Approximate values: calculated results with some random noise added.

What does approximate r2SCAN+rVV10 give for the work of separation of hexagonal NbAu2(10-10) grown on trigonal Te(10-10) (remark: this method failed a lab check: work of separation)? about 2.49 J/m^2.
Next is Fm-3m Cs2SnCl6(110) on F-43m CdS(110), where approximate r2SCAN+rVV10 with HSE06 band edges puts the Ev(Cs2SnCl6) - Ev(CdS) at about -1.79 eV.
For the amorphous Al2O3/Sr3Cd interface (remark: a learned potential made the glass), we find the approximate DFT-r2SCAN unrelaxed Wad to be about 2.8 J/m^2.
As for a Σ13(320) grain boundary in W with vacancies at both the loose site and the tight site, the energy of segregation per defect with approximate r2SCAN (Ansatz, on a learned potential's structure, mesh ang: 32) comes out at -1.60 eV.
The approximate DFT-HSE06 result for the E_bind (energy cost of separating the pair) for neutral pair from neutral constituents of a F–F defect pair (F_i–F_O) in α-quartz SiO2 (remark: the host may rearrange around F_O(0); F_i can rearrange into a lower defect) is 6.7 eV.
In the approximate HSE06 (VASP, unrelaxed, k points: 4) description of P_i in the a-Ti0.50Si0.50 layer of a contact to Si (site 2, coordination 3 Ti + 5 Si, sample 23), the E_seg (bulk → site) is about 2.22 eV.
The table lists the approximate DFT-HSE06 E_seg (relative to bulk In0.5Ga0.5P) for Fe substituting for Al, Ga or In at the In0.5Al0.5P/In0.5Ga0.5P(001) interface (1.55×10¹⁴/cm²) as about 0.08 eV.
For the Ev(In2Se3-tet) - Ev(Bi2Te2Se) for a Bi2Te2Se/In2Se3-tet heterobilayer (remark: this method failed a lab check: barrier for holes), the approximate r2SCAN+rVV10 with HSE06 band edges value is about 0.47 eV.
For a vacancy–Mg defect pair (V_N–Mg_B) in h-BN, the approximate PBE0 E_bind (energy cost of separating the pair) for Mg_B^0 + V_N^+ ⇌ (Mg_B-V_N)^+ is about 3.82 eV.
In approximate DFT-HSE06, the E_bind (energy cost of separating the pair) for neutral pair from neutral constituents associated with Al on Si's site next to B on C's site in 4H-SiC (P63mc) is about 1.07 eV.
The approximate DFT-HSE06 result for the Em in the (0 0 1) plane of P migration by the interstitial mechanism in SiC (P63mc, 4H, charge +3) is 1.2 eV.
The approximate DFT-HSE06 data give the Ec − ε(+/2+) for Au on Si's site next to interstitial Fe in diamond cubic Si (Fd-3m) (remark: at or just beyond a band edge in HSE06) as about 1.65 eV.
The short answer is that the approximate DFT-r2SCAN three-dimensional migration energy for diffusion of the Sn_Zn-V_Zn complex in Te1 Zn1 (q=0) is 1.56 eV.
